These calculated values have been blurred a little, so none is exact

According to approximate HSE06, the Zr_Si–S_O complex in alpha-quartz SiO2 (space group #154) (remark: S_O–Zr_Si(+3) may not be converged; S_O(+2) may not be converged; the host may rearrange around S_O(+2)) has a binding energy of the complex (energy cost of separating the pair) for (S_O–Zr_Si)^{+3} formed from S_O^{+2} + Zr_Si^{0} + h⁺ of 2.32 eV. According to approximate HSE06, the V_O–Ga_Ti complex in rutile TiO2 (remark: sensitive to the host's soft mode) has a binding energy of the complex (energy cost of separating the pair) for E_F at midgap of 0.32 eV. At the approximate HSE06 level, the W_Mo–P_S complex in molybdenite (MoS2) (space group #194) shows a binding energy of the complex (energy cost of separating the pair) for (P_S–W_Mo)^{-1} formed from P_S^{-1} + W_Mo^{0} of -0.31 eV. According to approximate HSE06, the N_O–Hf_Al complex in theta-Al2O3 has a binding energy of the complex (energy cost of separating the pair) for (Hf_Al–N_O)^{+2} formed from Hf_Al^{+1} + N_O^{+1} of -1.12 eV. According to approximate HSE06, the V_Ge–Sb_Ge complex in rutile GeO2 (remark: the host may rearrange around Sb_Ge–v_Ge(+3); a lower state of Sb_Ge–v_Ge(+3) may be missing; v_Ge(0) can rearrange into a lower defect; the host may rearrange around v_Ge(0); v_Ge can rearrange into a lower defect) has a binding energy of the complex (energy cost of separating the pair) for (Sb_Ge–V_Ge)^{+3} formed from Sb_Ge^{+1} + V_Ge^{0} + 2 h⁺ of 1.57 eV. At the approximate HSE06 level, the Zn_In–C_O complex in c-In2O3 (remark: the host may rearrange around C_O(+4)) shows a binding energy of the complex (energy cost of separating the pair) for (C_O–Zn_In)^{+3} formed from C_O^{+4} + Zn_In^{-1} of 2.51 eV. According to approximate HSE06, the F_i–N_O complex in InGaZnO4 (space group #10) (chemically ordered alloy) (remark: N_O–F_i(+2) can rearrange into a lower defect; N_O–F_i can rearrange into a lower defect; the host may rearrange around N_O(+3); N_O(+3) may not be converged; F_i can rearrange into a lower defect) has a binding energy of the complex (energy cost of separating the pair) for (N_O–F_i)^{+2} formed from N_O^{+3} + F_i^{-1} of 1.29 eV. According to approximate HSE06, Y on Sn's site next to interstitial H in alpha-SnO (space group P4/nmm) has a binding energy of the complex (energy cost of separating the pair) for (Y_Sn–H_i)^{0} formed from Y_Sn^{+1} + H_i^{+1} + 2 e⁻ of 1.28 eV.